All results below come from a machine-learned surrogate that estimates what the named method would give; none is a calculation or measurement. Some random noise has been added.

In this work, the best-site segregation energy for N on the Si sublattice at an interface site in the amorphous Tb2O3/Si(001) stack (remark: an idealized interface; a learned potential made the glass) at the ML-estimated r2SCAN level is -3.1 eV.
With exchange and correlation described by ML-estimated r2SCAN, the dopant segregation energy for an interstitial Zr atom at the buried interface of Ti3Pt5-covered Si(110) (remark: an idealized interface) is -3.6 eV.
For the interface segregation energy for N occupying one Si site placed at the Sb (arsenic type)-on-Si(110) interface (remark: an idealized interface), the ML-estimated r2SCAN value is about -1.1 eV.
With ML-estimated r2SCAN, the interfacial dopant segregation energy for the H_i defect at the Si(111) face beneath a layer of VCoSi (remark: an idealized interface) is -1.9 eV.
The value we adopt for the ML-estimated r2SCAN energy of segregation (dopant at the optimal interface site minus dopant in the semiconductor) of interstitial Pd located at the Si(001)/Mg (hcp) boundary (remark: an idealized interface) is about -2.2 eV.
For the Bi_Si substitutional defect at the boundary between Si(111) and a film of Y5Ge3 (Mn5Si3 type) (remark: an idealized interface), we find the ML-estimated r2SCAN minimum segregation energy (interface minus semiconductor interior, at the most favourable site) to be -1.6 eV.
The ML-estimated r2SCAN prediction for the interface segregation energy (lowest-energy interface site minus semiconductor bulk site) of the F_i defect at the interface that Si(110) forms with Sn (remark: an idealized interface) is -2.06 eV.
Within the ML-estimated r2SCAN approximation, the segregation energy (energy change on moving the dopant from inside the semiconductor to its most stable interface site) for Ga occupying one Si site in the interfacial region of amorphous Ta0.9Nb0.1O2.5/Si(001) (remark: an idealized interface; a learned potential made the glass) takes the value 0.71 eV.
